These calculated values have been blurred a little, so none is exact.

At the approximate HSE06 + spin-orbit coupling level, the valence band offset of the first layer with respect to the second layer for the In0.25Al0.4375Ga0.3125N/InGaN (In fraction 0.25) heterojunction on ZnO(0001) (remark: this method failed a lab check: barrier for holes) is about -0.19 eV.
With the approximate PBE0 functional, the (+/2−) charge transition level above the VBM for F replacing O adjacent to Ta replacing Hf in monoclinic HfZrO4 (Pc, monoclinic, an ordered alloy) works out to 5.16 eV.
According to approximate HSE06, the pair binding energy (positive means attraction) for neutral pair from neutral constituents for Na on Sr's site next to Na on Sr's site in tetragonal SrTiO3 (I4/mcm) (remark: sensitive to the host's soft mode; the perfect host can distort, which the reference lacks; the host may rearrange around Na_Sr–Na_Sr(0)) equals 0.66 eV.
Note that the approximate r²SCAN energy of an interstitial in Si away from the interface, relative to the main interface site for O as an interstitial at the interface of Si0.5Ge0.5 on Si(110) (1.19×10¹⁴ per cm²) (remark: the alloy is an ordered stand-in) is about 0.2 eV.
What does approximate r²SCAN give for the segregation energy from bulk In0.5Ga0.5As of C substituting for As or P at the In0.5Ga0.5As/InP(001) interface (0.72×10¹⁴ per cm²)? about 0.0 eV.
The value we adopt for the approximate r²SCAN segregation energy from bulk In0.5Al0.5P of S in place of P at the interface of In0.5Al0.5P on In0.5Ga0.5P(001) (1.55×10¹⁴ per cm²) is about 0.0 eV.
The table lists the approximate r²SCAN energy change on moving the impurity from bulk germanium to the interface for the Ge/Si(110) heterojunction with F incorporated interstitially at the interface (1.59×10¹⁴ per cm²) as 0.06 eV.
What does approximate HSE06 give for the pair binding energy (positive means attraction) for neutral pair from neutral constituents of N replacing O adjacent to Zn replacing Al in α-Al2O3 (R-3c, rhombohedral)? about 1.4 eV.
